ML-r2SCAN+rVV10 predicts that Mn3Se2S [P-6m2] has a constant-volume specific heat (Cv, 298 K) of 0.40 J g⁻¹ K⁻¹.

ML-r²SCAN predicts that ZnCN$_2$ (zinc cyanamide) [R$\bar{3}$m] has a constant-volume specific heat (Cv, 298 K) of 0.64 J g⁻¹ K⁻¹.

ML-r²SCAN predicts that Cu2LaF6 [Immm] has a constant-volume specific heat (Cv, 298 K) of 0.53 J g⁻¹ K⁻¹.

ML-r²SCAN predicts that TiZnNd$_2$O$_6$ [P2$_1$/c] has a constant-volume specific heat (Cv, 298 K) of 0.40 J g⁻¹ K⁻¹.

ML-r2SCAN+rVV10 predicts that Ga$_4$Tl$_7$Al$_{21}$P$_{32}$ [P1] has a constant-volume specific heat (Cv, 298 K) of 0.41 J g⁻¹ K⁻¹.

ML-r2SCAN+rVV10 predicts that Ba5Po3Ge5Au10Se15S2 [P1] has a constant-volume specific heat (Cv, 298 K) of 0.20 J g⁻¹ K⁻¹.

ML-r²SCAN gives ZnSbF$_6$ [R$\bar{3}$] a constant-volume specific heat (Cv, 298 K) of 0.58 J g⁻¹ K⁻¹.

ML-r²SCAN predicts that Mg$_4$AsPO [I4mm] has a constant-volume specific heat (Cv, 298 K) of 0.69 J g⁻¹ K⁻¹.

ML-r2SCAN+rVV10 gives LuCsSiS$_4$ [P1] a constant-volume specific heat (Cv, 298 K) of 0.33 J g⁻¹ K⁻¹.

ML-r2SCAN+rVV10 predicts that TiTe$_5$ [Cmcm] has a constant-volume specific heat (Cv, 298 K) of 0.21 J g⁻¹ K⁻¹.

ML-r²SCAN predicts that La$_2$Ba$_3$Sb$_4$ [R3] has a constant-volume specific heat (Cv, 298 K) of 0.19 J g⁻¹ K⁻¹.

ML-r2SCAN+U predicts that ZnSi$_4$O$_{12}$ [Im$\bar{3}$m] has a constant-volume specific heat (Cv, 298 K) of 0.78 J g⁻¹ K⁻¹.